These calculated values have been blurred a little, so none is exact

At the approximate HSE06 level, a complex of substitutional lutetium on the hafnium sublattice and silicon replacing a hafnium atom in monoclinic HfO2 [P21/c] shows a pair binding energy for a Fermi level at mid-gap of 0.01 eV.